We study Al3 Ho1 Se6, whose ML-estimated band gap is 1.71 electron volts.